# Neural-network predictions (not calculations)

crystal  functional  remark  hole barrier from the first layer into the second [eV]
interface of GaAs0.1875P0.8125 with Zn0.1875Mg0.8125S0.875Se0.125 on In0.3125Ga0.6875P(001)  ML-HSE06 with spin–orbit coupling  this method failed a lab check  1.87
interface of Al0.8125Ga0.1875Sb with In0.4375Ga0.5625As on InP(110)  ML-HSE06 with spin–orbit coupling  this method failed a lab check  0.56
interface of In0.125Al0.875As with ZnSe0.8125Te0.1875 on GaAs(001)  ML-HSE06 with spin–orbit coupling  this method failed a lab check  0.20
interface of AlAs0.5625P0.4375 with Al0.5Ga0.5As0.875P0.125 on GaP0.625Sb0.375(001)  ML-HSE06 with spin–orbit coupling  this method failed a lab check  -0.39
interface of AlP0.0625Sb0.9375 with Al0.0625Ga0.9375Sb on In0.125Ga0.875Sb(001)  ML-HSE06 with spin–orbit coupling  this method failed a lab check  -0.47
interface of In0.6875Ga0.3125As with In0.1875Al0.75Ga0.0625As0.5Sb0.5 on InP(001)  ML-HSE06 with spin–orbit coupling  this method failed a lab check  -0.10
interface of AlSb with In0.25Al0.75As0.75Sb0.25 on InP(001)  ML-HSE06 with spin–orbit coupling  this method failed a lab check  0.55
AlSb/In0.4375Al0.5625As on InAs(001)  ML-HSE06 with spin–orbit coupling  this method failed a lab check  0.37
interface of In0.5625Al0.4375As with AlP on InP(001)  ML-HSE06 with spin–orbit coupling  this method failed a lab check  0.39
interface of Zn0.3125Cd0.6875Te with CdSe0.5Te0.5 on CdSe0.6875Te0.3125(001)  ML-HSE06 with spin–orbit coupling  this method failed a lab check  0.33
interface of HgTe with Zn0.1875Mg0.8125Se on InP(001)  ML-HSE06 with spin–orbit coupling  this method failed a lab check  2.14
interface of In0.5625Al0.4375P with Al0.25Ga0.75As0.375P0.625 on GaAs0.4375Sb0.5625(001)  ML-HSE06 with spin–orbit coupling  this method failed a lab check  -0.46
interface of GaSb with In0.125Al0.875As0.1875Sb0.8125 on In0.375Al0.625Sb(110)  ML-HSE06 with spin–orbit coupling  this method failed a lab check  0.45
interface of In0.8125Ga0.1875P with In0.5Al0.5As0.0625P0.9375 on InAs(001)  ML-HSE06 with spin–orbit coupling  this method failed a lab check  0.12
interface of GaAs0.5625Sb0.4375 with In0.125Al0.375Ga0.5As on GaAs(001)  ML-HSE06 with spin–orbit coupling  this method failed a lab check  0.75
interface of In0.125Ga0.875As0.125Sb0.875 with GaAs0.5Sb0.5 on InP(001)  ML-HSE06 with spin–orbit coupling  this method failed a lab check  0.42
interface of Ge with Si0.46875Ge0.53125 on Si0.4375Ge0.5625(001)  ML-HSE06 with spin–orbit coupling  this method failed a lab check  0.49
interface of Si0.84375Ge0.09375Sn0.0625 with Si on Si0.375Ge0.625(001)  ML-HSE06 with spin–orbit coupling  this method failed a lab check  0.11
interface of In0.6875Al0.3125As with In0.875Al0.125As0.1875P0.8125 on InP(110)  ML-HSE06 with spin–orbit coupling  this method failed a lab check  0.33
interface of Si0.59375Ge0.28125Sn0.125 with Si0.90625Ge0.09375 on Si0.5Ge0.5(001)  ML-HSE06 with spin–orbit coupling  this method failed a lab check  0.42
interface of ZnSe with HgTe on In0.125Ga0.875P(001)  ML-HSE06 with spin–orbit coupling  this method failed a lab check  -1.68
interface of Al0.875Ga0.125N with In0.125Al0.875N on GaN(0001)  ML-HSE06 with spin–orbit coupling  this method failed a lab check  -0.04
Al0.8125Ga0.1875N/Mg0.1875Zn0.8125O on GaN(0001)  ML-HSE06 with spin–orbit coupling  this method failed a lab check  -0.38
In0.3125Al0.6875As0.125P0.875/ZnS0.75Se0.0625Te0.1875 on GaAs(001)  ML-HSE06 with spin–orbit coupling  this method failed a lab check  0.10